* Ta2Mo3Si [No. 194], Si_Mo + Mo_Si antisite pair, charge: 0: ML-DFT (r2SCAN) formation energy of a pair of neighbouring anti-site defects 1.26 eV
* Zn3Tl4O6F6 [No. 217], Tl_Zn + Zn_Tl antisite pair, charge: 0: ML-DFT (r2SCAN) formation energy of a pair of neighbouring anti-site defects 1.06 eV
* BiYTe3 [No. 62], Bi_Y + Y_Bi antisite pair, charge: 0: ML-DFT (r2SCAN) formation energy of a pair of neighbouring anti-site defects 0.29 eV
* Sc4CaN5 [No. 71], Ca_Sc + Sc_Ca antisite pair, charge: 0: ML-DFT (r2SCAN) formation energy of a pair of neighbouring anti-site defects 0.31 eV
* AgNi6Ir5 [No. 65], Ir_Ag + Ag_Ir antisite pair, charge: 0: ML-DFT (r2SCAN) formation energy of a pair of neighbouring anti-site defects -0.24 eV
* PtVO5 [No. 15], Pt/V site exchange, charge: 0: ML-DFT (r2SCAN) formation energy of a pair of neighbouring anti-site defects 1.72 eV
* ZnBe3O4 [No. 215], Be_Zn + Zn_Be antisite pair, charge: 0: ML-DFT (r2SCAN) formation energy of a pair of neighbouring anti-site defects -0.11 eV
* Zn4As6ON12 [I-43m], N and O on each other's sites, charge: 0: ML-DFT (r2SCAN) formation energy of a pair of neighbouring anti-site defects 0.95 eV
* SnBi2Te4 [No. 166], Bi_Sn + Sn_Bi antisite pair, charge: 0: ML-r2SCAN+rVV10 formation energy of a pair of neighbouring anti-site defects 0.04 eV
* Pd3Ge [No. 59], Pd_Ge + Ge_Pd antisite pair, charge: 0: ML-DFT (r2SCAN) formation energy of a pair of neighbouring anti-site defects 1.77 eV
* AsP2 [No. 36], As_P + P_As antisite pair, charge: 0: ML-DFT (r2SCAN) formation energy of a pair of neighbouring anti-site defects 0.13 eV
* Mg2ZrO4 [No. 91], Mg_Zr + Zr_Mg antisite pair, charge: 0: ML-DFT (r2SCAN) formation energy of a pair of neighbouring anti-site defects 0.72 eV
* GdNiSb [No. 216], Gd_Ni + Ni_Gd antisite pair, charge: 0: ML-r2SCAN+rVV10 formation energy of a pair of neighbouring anti-site defects 5.60 eV
* Ga8SbP7 [No. 216], P_Sb + Sb_P antisite pair, charge: 0: ML-DFT (r2SCAN) formation energy of a pair of neighbouring anti-site defects -0.37 eV
* SiAl2 [No. 225], Al_Si + Si_Al antisite pair, charge: 0: ML-DFT (r2SCAN) formation energy of a pair of neighbouring anti-site defects 0.83 eV
* KTcO4 (potassium pertechnetate) [No. 2], K_Tc + Tc_K antisite pair, charge: 0: ML-DFT (r2SCAN) formation energy of a pair of neighbouring anti-site defects 5.90 eV
* Pd2Pt9Sb [P4/mmm], Pd and Pt on each other's sites, charge: 0: ML-DFT (r2SCAN) formation energy of a pair of neighbouring anti-site defects -0.11 eV
* C12H13Fe2NO6S2 [No. 2], S_O + O_S antisite pair, charge: 0: ML-r2SCAN+rVV10 formation energy of a pair of neighbouring anti-site defects 0.92 eV
* Ca2Pd2Co15 [No. 166], Co_Pd + Pd_Co antisite pair, charge: 0: ML-DFT (r2SCAN) formation energy of a pair of neighbouring anti-site defects -0.07 eV
* PbCu3Co4O12 [Im-3], Co and Cu on each other's sites, charge: 0: ML-r2SCAN+U formation energy of a pair of neighbouring anti-site defects 0.46 eV
* Lu4Zr3Sc2O15 [No. 71], Lu_Zr + Zr_Lu antisite pair, charge: 0: ML-DFT (r2SCAN) formation energy of a pair of neighbouring anti-site defects 0.36 eV
* Cs2SnTe3 [No. 64], Sn_Cs + Cs_Sn antisite pair, charge: 0: ML-r2SCAN+rVV10 formation energy of a pair of neighbouring anti-site defects 1.96 eV
* VRh2 [No. 71], Rh/V site exchange, charge: 0: ML-DFT (r2SCAN) formation energy of a pair of neighbouring anti-site defects 0.92 eV
* Ca3PdSi3 [No. 5], Pd_Si + Si_Pd antisite pair, charge: 0: ML-DFT (r2SCAN) formation energy of a pair of neighbouring anti-site defects 0.78 eV